Surrogate-model predictions

ML-r2SCAN+rVV10 run on bcc Ta (110) grown on cubic SrHg (110) finished: ideal work of separation (W_sep) = 2.08 J m-2
ML-r2SCAN+rVV10 run on rhombohedral BaNiF6 (11-20) grown on hexagonal CaAgP (0001) finished: ideal work of separation (W_sep) = 2.14 J m-2
ML-r2SCAN+rVV10 run on cubic GaSb (100) grown on cubic CuI (110) finished: ideal work of separation (W_sep) = 0.2 J m-2
ML-r2SCAN+rVV10 run on cubic V3Sb (100) grown on body-centered tetragonal In (001) finished: ideal work of separation (W_sep) = 2.16 J m-2
ML-r2SCAN+rVV10 run on α2-Ti3Al (0001) grown on hexagonal Na3P (10-10) (remark: this method failed a lab check: work of separation) finished: ideal work of separation (W_sep) = 1.34 J m-2
ML-r2SCAN+rVV10 run on hexagonal Nb2AlC (0001) grown on zircon-type TaBO4 (100) (remark: this method failed a lab check: work of separation) finished: ideal work of separation (W_sep) = 2.61 J m-2
ML-r2SCAN+rVV10 run on Zn (0001) coating on LiTaO3 (10−10) (remark: this method failed a lab check: a work of adhesion's change between two substrates) finished: separation work = 0.55 J m-2
ML-r2SCAN+rVV10 run on P63/mmc NbSe2(0001) on Pm-3m TiRe(100) finished: ideal work of separation (W_sep) = 2.64 J m-2
ML-r2SCAN+rVV10 run on Pnma FeB(210) on Fm-3m ScSb(100) finished: ideal work of separation (W_sep) = 1.97 J m-2
ML-r2SCAN+rVV10 run on cubic Nb3Pt (110) grown on CsCl-type TlCl (100) (remark: this method failed a lab check: work of separation) finished: ideal work of separation (W_sep) = 1.44 J m-2
ML-r2SCAN+rVV10 run on trigonal Ta2C (01-11) grown on orthorhombic IrSi (010) finished: ideal work of separation (W_sep) = 3.8 J m-2
ML-r2SCAN+rVV10 run on P-6m2 ZrTe(10-10) on P4mm PbTiO3(100) (remark: this method failed a lab check: work of separation) finished: ideal work of separation (W_sep) = 0.38 J m-2
ML-r2SCAN+rVV10 run on hexagonal Ho (10-11) grown on hexagonal Ti2AlC (0001) finished: ideal work of separation (W_sep) = 3.06 J m-2
ML-r2SCAN+rVV10 run on fcc Ni (100) grown on c-BN (110) (remark: this method failed a lab check: work of separation) finished: ideal work of separation (W_sep) = 2.5 J m-2
ML-r2SCAN+rVV10 run on Im-3m Li(110) on Pm-3m YZn(110) finished: ideal work of separation (W_sep) = 1.49 J m-2
ML-r2SCAN+rVV10 run on Pm-3m TiRu(100) on Fd-3m YRh2(100) finished: ideal work of separation (W_sep) = 4.27 J m-2